Machine-learning estimates, not calculations

| crystal | functional | remark | work of separation W_sep [J m-2] |
|---|---|---|---|
| cubic Ag(100) grown on orthorhombic Ag₂BaSnSe₄(010) | ML-estimated r2SCAN+rVV10 | this method failed a lab check: work of separation | 0.86 |
| Ti-terminated Ti₂AlN(0001) (211 MAX structure)–Pt(111) interface | ML-estimated r2SCAN+rVV10 | this method has passed no lab check, and failed one on pairs that react | 6.56 |
| cubic TiIr₃(110) grown on tetragonal InGaSb₂(100) [zincblende (110)] | ML-estimated r2SCAN+rVV10 | this method failed a lab check: work of separation | 2.95 |
| orthorhombic ScGe(111) grown on cubic MgPd(100) | ML-estimated r2SCAN+rVV10 | - | 2.7 |
| La(001) on ZnTiO3(10−14) (ilmenite structure) | ML-estimated r2SCAN+rVV10 | this method failed a lab check: a work of adhesion's change between two substrates | 2.03 |
| trigonal La₂O₃(0001) grown on rhombohedral RbLuSe₂(11-20) | ML-estimated r2SCAN+rVV10 | - | 0.97 |
| Fm-3m YP(100) on Pm-3n Nb3Pt(100) | ML-estimated r2SCAN+rVV10 | - | 2.54 |
| LiGaO₂(100) (β-NaFeO2 structure)–TiAl(101) interface | ML-estimated r2SCAN+rVV10 | this method failed a lab check: a work of adhesion's change between two substrates | 2.45 |
| monoclinic HfSe₃(001) grown on monoclinic ZnSiO₃(100) | ML-estimated r2SCAN+rVV10 | - | 0.41 |
| hexagonal MgB₂(0001) grown on monoclinic Ni₃Sn₄(20-1) | ML-estimated r2SCAN+rVV10 | - | 2.98 |
| hexagonal Hf₃Al₃C₅(0001) grown on orthorhombic CrB(010) | ML-estimated r2SCAN+rVV10 | - | 4.07 |
| trigonal Ge₂Sb₂Te₅(0001) grown on cubic K₂Te(111) | ML-estimated r2SCAN+rVV10 | - | 0.21 |
| K(110) on SrF2(110) (fluorite structure) | ML-estimated r2SCAN+rVV10 | this method failed a lab check: a work of adhesion's change between two substrates | 0.32 |
| trigonal BaMg₂Sb₂(0001) grown on trigonal CaZn₂As₂(10-11) | ML-estimated r2SCAN+rVV10 | - | 0.79 |
| orthorhombic SrZnO₂(001) grown on tetragonal Bi₂O₂Se(112) | ML-estimated r2SCAN+rVV10 | - | 0.88 |
| hexagonal NbAu₂(10-10) grown on tetragonal MgF₂(101) | ML-estimated r2SCAN+rVV10 | this method failed a lab check: work of separation | 1.49 |
| trigonal CuScS₂(11-20) grown on tetragonal MgF₂(110) | ML-estimated r2SCAN+rVV10 | - | 1.08 |
| tetragonal BaTe₃(100) grown on cubic ZnSe(110) | ML-estimated r2SCAN+rVV10 | - | 0.29 |
| cubic Pt(110) grown on monoclinic Cu₂GeSe₃(010) | ML-estimated r2SCAN+rVV10 | this method failed a lab check: work of separation | 2.63 |
| GaN(11−20) (wurtzite structure)–Rh(111) interface | ML-estimated r2SCAN+rVV10 | this method failed its lab check | 2.43 |
| cubic RbCl(110) grown on cubic AlAs(110) | ML-estimated r2SCAN+rVV10 | - | 0.34 |
| orthorhombic Mo₂C(101) grown on cubic Fe(110) | ML-estimated r2SCAN+rVV10 | - | 4.23 |
| rhombohedral Mo₃Te₄(10-11) grown on cubic HoRh(110) | ML-estimated r2SCAN+rVV10 | - | 1.87 |
| Li(110) on OsO2(110) (rutile structure) | ML-estimated r2SCAN+rVV10 | this method has passed no lab check, and failed one on pairs that react | 2.75 |
| cubic VRh₃(110) grown on tetragonal TiSb₂(101) | ML-estimated r2SCAN+rVV10 | - | 3.56 |
| tetragonal MoB(001) grown on cubic ZrRu(110) | ML-estimated r2SCAN+rVV10 | - | 4.69 |
| rhombohedral Ti₂O₃(01-12) grown on cubic ZnSe(110) | ML-estimated r2SCAN+rVV10 | this method failed a lab check: work of separation | 0.57 |
| W-terminated WC(0001) (tungsten carbide structure)–CuAu(101) interface | ML-estimated r2SCAN+rVV10 | this method has passed no lab check, and failed one on pairs that react | 3.92 |
| tetragonal TaP(103) grown on tetragonal Hf₃Si₂(110) | ML-estimated r2SCAN+rVV10 | - | 3.67 |
| Pm-3m YbPd(110) on I41md TaP(101) | ML-estimated r2SCAN+rVV10 | - | 2.56 |
| F-43m AlAs(100) on I-4 ZnIn2Se4(100) | ML-estimated r2SCAN+rVV10 | - | 2.45 |
| P63/mmc Nb2GaC(0001) on Fm-3m BaS(100) | ML-estimated r2SCAN+rVV10 | this method failed a lab check: work of separation | 1.37 |